Surrogate-model predictions

tetragonal La2O2Te(101) with a hexagonal ScTe(10-10) overlayer by surrogate r2SCAN+rVV10 (remark: this method failed a lab check: work of separation) -> work of separation W_sep 0.7 J/m2